Surrogate-model predictions

polar orthorhombic hafnium oxide [Pca2₁], chromium-copper pair (Crᵢ–Cuᵢ) by surrogate HSE => binding energy Eb (positive = bound) for (Crᵢ–Cuᵢ)′ formed from Crᵢ× + Cuᵢ′ 0.83 eV
alpha-alumina [R3̄c], lithium-tin pair (Li_Al–Sn_Al) by ML-estimated HSE => binding energy Eb (positive = bound) for (Li_Al–Sn_Al)′ formed from Li_Al′′ + Sn_Al• 1.2 eV